Task: estimate the ML-r²SCAN+rVV10 result for Te-S-Ti glass (29 at.% S and 13 at.% Ti, balance Te) (remark: a learned potential made the glass).
Answer: formation energy -0.20 eV/atom

Q: What does ML-r²SCAN+rVV10 give for SiBCaON glass (30.6 at.% Si, 5.1 at.% B, 3.5 at.% Ca, 37.7 at.% O and 23.1 at.% N) (remark: a learned potential made the glass)?
A: The formation energy is -2.16 eV/atom.

Q: What does ML-r²SCAN+rVV10 give for NbON glass (30.1 at.% Nb, 59.4 at.% O and 10.5 at.% N) (remark: a learned potential made the glass)?
A: The formation energy is -2.61 eV/atom.

Task: estimate the ML-r²SCAN+rVV10 result for SiN0.389 glass (density 2.508 g/cm³) (remark: a learned potential made the glass).
Answer: formation energy -0.32 eV/atom

Task: estimate the ML-r²SCAN+rVV10 result for S-La-Te glass (33 at.% La and 5 at.% Te, balance S) (remark: a learned potential made the glass).
Answer: formation energy -1.82 eV/atom

Task: estimate the ML-r²SCAN+rVV10 result for Si-doped TeO2 glass (10 cation % Si) (remark: a learned potential made the glass).
Answer: formation energy -1.26 eV/atom

Q: What does ML-r²SCAN+rVV10 give for amorphous In14La19Se53S14 (remark: a learned potential made the glass)?
A: The formation energy is -1.14 eV/atom.

Task: estimate the ML-DFT (r2SCAN) result for glassy Fe-B-Si-Zr (12 at.% B, 7 at.% Si and 5 at.% Zr, balance Fe) (remark: a learned potential made the glass).
Answer: formation energy -0.01 eV/atom